# Estimates from a network trained on simulations for materials that may not exist

formula	symmetry	case	method	remark	result
AgCoAlF6	P312	-	ML-r2SCAN+U	-	vibrational free energy (100 K) 52 meV/atom
ZrNiRhPt	Pmmm	-	ML-r2SCAN meta-GGA	-	density 13 g/cm³
C5H5AgO4	C2/c	-	ML-r2SCAN+rVV10 shifted to the HSE06 gap	-	refractive index at long wavelengths 1.7
Lu3FeTi4O14	P-43n	-	ML-r2SCAN+U	-	largest spin moment within a sphere 4.0 μB
amorphous Y79In21 oxide	-	-	ML-r2SCAN with HSE06's shift	a learned potential made the glass; this method failed a lab check	refractive index at 633 nm 2.01
LaAgOSe(001) surface	P4/nmm	-	ML-r2SCAN meta-GGA	-	filled surface states above valence top 0.34 eV
Ca2In2O5	R3m	-	ML-r2SCAN shifted to the HSE06 gap	-	refractive index at 589 nm 1.9
BaRu(BO3)2	R-3c	-	ML-r2SCAN meta-GGA	-	elastic constant (C44) 25 GPa
CaRhZn	Imma	-	ML-r2SCAN meta-GGA	-	highest plasma frequency 4.5 eV
ScPt6Ga	P4/mmm	-	ML-r2SCAN meta-GGA	-	reflectance (dip in reflectance) 53 %
AgScTe2(10-12) surface	P-3m1	from the bulk band edges	ML-HSE06 hybrid DFT	-	electron affinity 4.3 eV
NaTcN2	P6_3/mmc	-	ML-r2SCAN meta-GGA	-	volume 10 Å³ per atom